formula  symmetry  case  theory  remark  result
a-Si0.68Sr0.17B0.15O0.753N0.668  -  -  ML-r2SCAN  a learned potential made the glass  DC dielectric constant 7.6
Mg2In3Pd4Rh6  Immm, orthorhombic  neutral vacant indium site, In-rich  ML-r2SCAN  -  E_f 3.18 eV
(100)-oriented Y2S3 surface  P2_1/m, monoclinic  from the bulk band edges  ML-r2SCAN  -  ionization potential 5.92 eV
P0.6875Ge0.25Au0.0625–Ge0.78125Si0.21875 heterointerface, coherently strained to (110)-oriented Si0.75Ge0.25  -  -  ML-HSE06+SOC  this method failed a lab check  band offset VBM(P0.6875Ge0.25Au0.0625) − VBM(Si0.21875Ge0.78125) -0.47 eV
HgZn2O3  C2/c, monoclinic  -  ML-HSE06  -  predicted bandgap 2.06 eV
NaBr(110) grown on HfN(100)  -  -  ML-r2SCAN+rVV10  this method failed a lab check  work of separation W_sep 0.60 J m-2
IrSe2  Pnma, orthorhombic  (Ir_Se + Se_Ir) defect complex, charge: 0  ML-r2SCAN  -  energy required to interchange two atoms on nearby lattice sites 3.72 eV
Cr2O3(01-12) grown on cubic ZnS(100)  -  -  ML-r2SCAN+rVV10  this method failed a lab check  work of separation W_sep 1.01 J m-2